Provenance: each value below was estimated by a machine-learned model emulating the named method, and none was calculated or measured. Some random noise has been added.

Note that the ML-HSE06 total complex binding energy (summed formation energies of the neutral constituents minus that of the neutral cluster) for the vacancy-centred P2N2V cluster in germanium is 6.8 eV.
Entry for the Te4V complex in silicon with an extra N atom between lattice sites attached (remark: all defects neutral): ML-HSE06 binding energy of the added interstitial = about 1.0 eV.
Question: For an interstitial Au atom and the In-on-Si substitution side by side in Si, what is the pair dissociation energy (energy needed to split the neutral pair into isolated neutral defects) in ML-HSE06? Answer: 0.9 eV.
Within the ML-HSE06 approximation, the interstitial trapping energy for one Co atom in an interstitial position added to a cluster of one In substituted next to a vacancy in silicon (remark: all defects neutral) takes the value 2.93 eV.
Using ML-HSE06, we find that the capture energy (drop in energy on adding one neutral interstitial to the neutral cluster) for a cluster of one S substituted next to a vacancy in Si (Fd-3m) with a single Nb interstitial attached is 2.8 eV.
Property: trap binding energy (last interstitial only, all species neutral, positive if trapped); system: the complex formed when Ta at an interstitial site joins a vacancy whose nearest neighbours include four Ge in silicon; ML-HSE06 value: 2.6 eV.
Evaluating the interstitial-to-cluster binding energy for the Pd interstitial bound to a complex of one vacancy and three Si on adjoining lattice sites in Ge (Fd-3m) (remark: all defects neutral) with ML-HSE06 gives 4.4 eV.
Modelling SiGe, ordered as zinc blende (the real alloy is random) with the Ru interstitial sitting right next to Sn at a site normally held by Ge with ML-HSE06, one finds that the neutral binding energy (referenced to the two isolated neutral defects, positive if pairing is favoured) is 0.2 eV.
The entry for the dopant-decorated vacancy C4V in Ge (Fd-3m) records the ML-HSE06 overall cluster binding energy (all species neutral, positive when more stable than the fully separated parts) as about 0.8 eV.
The ML-HSE06 result for the incremental interstitial binding energy of an interstitial S atom attached to the Zn2V cluster in Si (Fd-3m) (remark: all defects neutral) is about 5.8 eV.
The ML-HSE06 data give the binding energy (energy released when two neutral defects form a neutral pair) for the 1NN complex of Ni on the Si sublattice with the Ru_Si substitutional defect in Si as 0.4 eV.
